Values estimated by a neural network for real and hypothetical materials (not calculations):

With ML-r²SCAN with HSE06 band edges, we obtain for YGe on CdZnTe2(001) (remark: this method failed a lab check) an electron barrier of 0.4 eV.

With ML-r²SCAN+U, we obtain for BaPdP2O7 (Pnma) a hole mass of 2.2 m_e.

With ML-r²SCAN+U, we obtain for Ba12Co5Ni5O30 (C2) a mean electron effective mass of 15 electron masses.

Calculations on MgZrSnO4 (I4/mmm, tetragonal) with ML-r²SCAN yield an electronic permittivity of 5.1.